Machine-learning estimates, not calculations

P6222 TaGe2(0001) on P-3m1 Ta2C(0001) | ML-estimated r2SCAN+rVV10 | work of separation: 4.68 J/m²
P63/mmc Be(0001) on I4/mcm V5Si3(110) | ML-estimated r2SCAN+rVV10 | work of separation: 3.71 J/m²
hexagonal NbAu₂(101̄1)/cubic HfN(100) interface | ML-estimated r2SCAN+rVV10 | work of separation: 2.6 J/m²
P-3m1 TiSe2(0001) on Cmcm CaSO4(100) | ML-estimated r2SCAN+rVV10 (remark: this method failed a lab check: work of separation) | work of separation: 0.26 J/m²
Pm-3m VTc(100) on F-43m InAs(110) | ML-estimated r2SCAN+rVV10 (remark: this method failed a lab check: work of separation) | work of separation: 2.83 J/m²
R-3m CdCN2(11-20) on F-43m ZnS(110) | ML-estimated r2SCAN+rVV10 | work of separation: 0.68 J/m²
cubic LuPd(100)/tetragonal Bi₂OS₂(001) interface | ML-estimated r2SCAN+rVV10 (remark: this method failed a lab check: work of separation) | work of separation: 3.3 J/m²
delafossite PtCoO₂(011̄2)/hexagonal SrAs(101̄0) interface | ML-estimated r2SCAN+rVV10 (remark: this method failed a lab check: work of separation) | work of separation: 1.95 J/m²
TaSi₂(0001) (C40 type) with a Li(110) overlayer | ML-estimated r2SCAN+rVV10 (remark: this method has passed no lab check, and failed one on pairs that react) | work of separation: 2.12 J/m²
rhombohedral NaRhO₂(0001)/zircon-type NbBO₄(100) interface | ML-estimated r2SCAN+rVV10 | work of separation: 1.33 J/m²
tetragonal Co₂B(101)/cubic FeRh(100) interface | ML-estimated r2SCAN+rVV10 | work of separation: 4.81 J/m²
tetragonal Cu₂CdGeSe₄(001)/chalcopyrite MgGeAs₂(100) interface | ML-estimated r2SCAN+rVV10 | work of separation: 1.1 J/m²
IrSi(011) (MnP type) with a Pt₃Sn(111) overlayer | ML-estimated r2SCAN+rVV10 (remark: this method has passed no lab check, and failed one on pairs that react) | work of separation: 3.01 J/m²
R-3m KPrO2(0001) on F-43m ZnS(111)B | ML-estimated r2SCAN+rVV10 | work of separation: 0.84 J/m²
P4132 Nb3Al2C(100) on Pm-3m LaPb3(110) | ML-estimated r2SCAN+rVV10 | work of separation: 2.22 J/m²
bct In(101)/B35 CoSn(101̄0) interface | ML-estimated r2SCAN+rVV10 | work of separation: 1.92 J/m²
tetragonal Sn(110)/cubic CdTe(111)B interface | ML-estimated r2SCAN+rVV10 (remark: this method failed a lab check: work of separation) | work of separation: 0.69 J/m²
TiAl(101) on Y-ended YB2(11−21) (aluminium diboride structure) | ML-estimated r2SCAN+rVV10 (remark: this method has passed no lab check, and failed one on pairs that react) | work of separation: 1.92 J/m²
P-3m1 TiTe2(0001) on Pm-3m RbCaF3(100) | ML-estimated r2SCAN+rVV10 (remark: this method failed a lab check: work of separation) | work of separation: 0.22 J/m²
Li₃PO₄(110) (lithiophosphate type) with a Ga(010) overlayer | ML-estimated r2SCAN+rVV10 (remark: this method failed a lab check: a work of adhesion's change between two substrates) | work of separation: 0.36 J/m²
CsCl-type TbMg(110)/cubic SiGe(110) interface | ML-estimated r2SCAN+rVV10 (remark: this method failed a lab check: work of separation) | work of separation: 2.59 J/m²
body-centered cubic Nb(111)/rutile-type RuO₂(100) interface | ML-estimated r2SCAN+rVV10 | work of separation: 5.23 J/m²
hexagonal K₃Sb(0001)/trigonal CaMg₂Sb₂(0001) interface | ML-estimated r2SCAN+rVV10 | work of separation: 0.54 J/m²
fcc Cu(110)/cubic LaAlO₃(110) interface | ML-estimated r2SCAN+rVV10 (remark: this method failed a lab check: work of separation) | work of separation: 1.21 J/m²
hexagonal PdTe(101̄0)/tetragonal WSi₂(101) interface | ML-estimated r2SCAN+rVV10 | work of separation: 1.72 J/m²
cubic Ca(111)/hexagonal SrPd₅(101̄0) interface | ML-estimated r2SCAN+rVV10 | work of separation: 3.59 J/m²
cubic HfRu(110)/TiO₂(100) (P4₂/mnm) interface | ML-estimated r2SCAN+rVV10 (remark: this method failed a lab check: work of separation) | work of separation: 2.12 J/m²
cubic BP(111)B/trigonal MgO₂H₂(0001) interface | ML-estimated r2SCAN+rVV10 | work of separation: 0.44 J/m²
high-temperature hexagonal BaAl₂O₄(0001)/hexagonal BeO(101̄0) interface | ML-estimated r2SCAN+rVV10 | work of separation: 2.15 J/m²
R-3m Ti8C5(0001) on P63/mmc Ho(0001) | ML-estimated r2SCAN+rVV10 | work of separation: 3.55 J/m²
Fm-3m Co2MnSi(111) on R-3m NaLuS2(0001) | ML-estimated r2SCAN+rVV10 (remark: this method failed a lab check: work of separation) | work of separation: 1.01 J/m²
orthorhombic Nb₂B₃(010)/tetragonal CdZnTe₂(100) [zincblende (110)] interface | ML-estimated r2SCAN+rVV10 (remark: this method failed a lab check: work of separation) | work of separation: 1.91 J/m²